Properties predicted by machine learning for materials that may not exist (not calculations):

When PdTiBr6 [Fdd2] is calculated with ML-r2SCAN, the elastic shear modulus is 4.47 GPa. When FeNi8 [I4/mmm] is calculated with ML-r2SCAN, the elastic shear modulus is 108 GPa. We ran ML-r2SCAN+rVV10 on C34H32CoN6O6 [P-1] and found that its elastic shear modulus is 6.9 GPa. When PuZrO4 [C2/c] is calculated with ML-r2SCAN, the elastic shear modulus is 76 GPa.